| compound | symmetry | case | functional | E_f [eV] |
|---|---|---|---|---|
| Ru7Zr3 | Pnma, no. 62 | neutral missing Ru atom (V(Ru)), Ru-rich limit | ML-r2SCAN | 1.25 |
| CdGa2SnO6 | R3, no. 146 | neutral missing O atom (V(O)), O-rich limit | ML-r2SCAN | 4.13 |
| BaGdTe2 | P63/mmc, no. 194 | neutral missing Te atom (V(Te)), Te-rich limit | ML-r²SCAN+rVV10 | 4.56 |
| CaPtGe2 | Immm, no. 71 | neutral missing Ca atom (V(Ca)), Ca-rich limit | ML-r2SCAN | 3.07 |